Q: What does an ML model of the study of a defect (r2SCAN+rVV10, against HSE06's band edges) give for the Be interstitial (Be_i) in triclinic Al2Si4O12 (P-1, no. 2) (remark: further charges may be stable)?
A: The defect's formation energy in mid-gap, under the growth that favours it is 2.36 eV.

Q: What does ML-HSE06, on the structure from r2SCAN+U give for monoclinic ZnSc2MgGd2O8 (C2/m, no. 12)?
A: The electronic permittivity is 3.96.

Q: What does ML-r2SCAN give for CaGeSnGa (C2/m)?
A: The shear modulus is 27.1 GPa.

Q: What does an ML model of a dielectric-dependent hybrid + SOC give for Ba0.5Ca0.5HfO3/LaGaO3 on SrTiO3(001) (remark: this method failed a lab check)?
A: The electron barrier from the first layer into the second is 0.07 eV.

Q: What does ML-r2SCAN give for non-crystalline cobalt-iron-boron (47 at.% Co, 8 at.% Fe and 45 at.% B) (remark: a learned potential made the glass)?
A: The density is 7.40 g/cm³.

Q: What does ML-r2SCAN+rVV10 give for PdS2 (P21/c)?
A: The hole mass is 0.88 m_e.

Q: What does ML-r2SCAN+rVV10 give for single-layer SnSe2 on a Sb(01-12) electrode?
A: The unrelaxed work of separation is 0.38 J/m².

Task: estimate the ML-r2SCAN result for cubic Ti4Hg3CaO12 (Im-3, no. 204).
Answer: electron effective mass 0.65 m_e

Task: estimate the ML-r2SCAN result for SiO2/HfO2 (amorphous, oxide dipole layer with Po/Ti = 75/25) (remark: a learned potential made the glass; this method failed a lab check; the HfO2 is largely crystalline).
Answer: threshold shift -0.826 V

Task: estimate the ML model of a dielectric-dependent hybrid + SOC result for a β-(Al0.625Ga0.375)2O3/β-Al1.25In0.25Ga0.5O3 heterostructure, (001) orientation, at the in-plane lattice constant of β-Ga2O3 (remark: this method failed a lab check).
Answer: electron barrier from the first layer into the second -0.43 eV

Q: What does ML-r2SCAN with HSE06's shift give for non-crystalline B-Si-Mg-O (cation ratio B:Si:Mg = 67:27:6) (remark: a learned potential made the glass; this method failed a lab check)?
A: The estimated Tauc gap is 7.75 eV.

Q: What does ML-r2SCAN give for the (20-1) facet of monoclinic Ce2ZnP9Au6 (C2/m, no. 12)?
A: The work function is 4.83 eV.